To the reader: each result here is what a machine-learned model estimates the named functional would give, not a calculation or measurement. Some random noise has been added.

In this work, the interfacial work of separation (both surfaces relaxed, impurity retained by the one that binds it more strongly) for Pt(001) on IrO2(110) (rutile structure) with 5.0e14 atoms/cm² of B between them (remark: this method has passed no lab check, and failed one on pairs that react) at the ML-estimated r2SCAN+rVV10 level is 2.2 J/m2.
The short answer is that the ML-estimated r2SCAN dopant segregation energy (best interface site relative to the semiconductor interior, negative if the interface is preferred) for one Mg atom in place of a host Si atom located at the Si(110)/IrO2 (rutile type) boundary (remark: an idealized interface) is -6.00 eV.
For the solute segregation energy (energy with the dopant at its preferred interface site less that with it in the semiconductor) of the Er3Si5 (AlB2 type with ordered vacancies)/Ge(001) heterointerface hosting Sn at a site normally held by Ge (remark: an idealized interface), ML-estimated r2SCAN yields about 0.0 eV.
In the case of a single Ti interstitial at the Ge(110) face beneath a layer of Ni2Ge (Co2Si type) (remark: an idealized interface), the segregation energy from ML-estimated r2SCAN is about -2.5 eV.
With exchange and correlation described by ML-estimated r2SCAN, the impurity-modified work of separation for an overlayer of Nb(110) on HfO2(-111) (baddeleyite structure) with H at a coverage of 0.55 ML at the buried interface (remark: not checked against measurements) is 1.0 J/m2.
